Estimates for ideal, clean interfaces

surrogate r2SCAN+rVV10 predicts that the tetragonal Ti$_2$N(111)/orthorhombic InPO$_4$(112) interface (remark: this method failed a lab check: work of separation) has an interfacial work of separation of 2.84 J/m2.
surrogate r2SCAN+rVV10 gives the orthorhombic Ca$_2$GeO$_4$(100)/cubic CaO(100) interface an interfacial work of separation of 1.03 J/m2.
surrogate r2SCAN+rVV10 predicts that the hexagonal Zr$_5$Si$_3$(10$\bar{1}$0)/tetragonal Ta$_2$B(101) interface has an interfacial work of separation of 4.37 J/m2.
surrogate r2SCAN+rVV10 predicts that the cubic LiAlGe(110)/orthorhombic Sr$_2$SnS$_4$(100) interface has an interfacial work of separation of 0.66 J/m2.
surrogate r2SCAN+rVV10 gives the orthorhombic Bi$_2$TeO$_5$(100)/orthorhombic RuP$_2$(010) interface an interfacial work of separation of 0.72 J/m2.
surrogate r2SCAN+rVV10 predicts that the orthorhombic Ga(100)/hexagonal Ru(0001) interface has an interfacial work of separation of 3.68 J/m2.
surrogate r2SCAN+rVV10 predicts that Fd-3m Bi2Ir2O7(100) on P4/nmm BaHI(001) (remark: this method failed a lab check: work of separation) has an interfacial work of separation of 0.26 J/m2.
surrogate r2SCAN+rVV10 predicts that the tetragonal Hf$_2$Ge(211)/hexagonal Ho(0001) interface has an interfacial work of separation of 2.82 J/m2.
surrogate r2SCAN+rVV10 gives the cubic ScRh$_3$(111)/orthorhombic Ca$_2$SnO$_4$(010) interface (remark: this method failed a lab check: work of separation) an interfacial work of separation of 2.55 J/m2.
surrogate r2SCAN+rVV10 gives the cubic YB$_{12}$(100)/TaN(10$\bar{1}$1) [P$\bar{6}$2m] interface an interfacial work of separation of 3.31 J/m2.
surrogate r2SCAN+rVV10 gives the orthorhombic W$_2$C(101)/hexagonal GaS(0001) interface (remark: this method failed a lab check: work of separation) an interfacial work of separation of 1.18 J/m2.
surrogate r2SCAN+rVV10 predicts that R-3c LaAlO3(10-14) on Pnma Rb2ZnCl4(010) has an interfacial work of separation of 0.78 J/m2.
surrogate r2SCAN+rVV10 gives the cubic SmRh(110)/trigonal Ti$_6$O(0001) interface an interfacial work of separation of 3.57 J/m2.
surrogate r2SCAN+rVV10 predicts that the trigonal Ta$_2$C(0001)/cubic Cu$_3$VSe$_4$(110) interface (remark: this method failed a lab check: work of separation) has an interfacial work of separation of 2.02 J/m2.
surrogate r2SCAN+rVV10 predicts that the hexagonal NiAs(10$\bar{1}$0)/cubic GaAs(110) interface (remark: this method failed a lab check: work of separation) has an interfacial work of separation of 0.8 J/m2.
surrogate r2SCAN+rVV10 predicts that the cubic ZrRu(110)/cubic CaSe(100) interface (remark: this method failed a lab check: work of separation) has an interfacial work of separation of 1.26 J/m2.
surrogate r2SCAN+rVV10 predicts that the hexagonal Ti$_2$InN(0001)/tetragonal Zr$_3$Si(100) interface has an interfacial work of separation of 3.68 J/m2.
surrogate r2SCAN+rVV10 predicts that P63mc GaN(10-10) on P63/mmc InSe(0001) has an interfacial work of separation of 0.35 J/m2.
surrogate r2SCAN+rVV10 predicts that the rhombohedral RbTmS$_2$(10$\bar{1}$4)/tetragonal Bi$_2$O$_2$Te(103) interface has an interfacial work of separation of 0.89 J/m2.
surrogate r2SCAN+rVV10 predicts that Fm-3m HfN(100) on Imm2 Cu2SnTe3(010) has an interfacial work of separation of 1.18 J/m2.
surrogate r2SCAN+rVV10 predicts that Pnma PtSi(100) on P-6m2 LiPd(10-11) has an interfacial work of separation of 2.85 J/m2.
surrogate r2SCAN+rVV10 predicts that Be(0001) in contact with PtSi(111) (MnP structure) (remark: this method has passed no lab check, and failed one on pairs that react) has an interfacial work of separation of 2.4 J/m2.
surrogate r2SCAN+rVV10 predicts that P6222 NbGe2(10-10) on Pm-3m HfRu(110) has an interfacial work of separation of 3.38 J/m2.
surrogate r2SCAN+rVV10 predicts that the trigonal GeO$_2$(01$\bar{1}$1)/cubic Bi$_4$Si$_3$O$_{12}$(110) interface has an interfacial work of separation of 1.59 J/m2.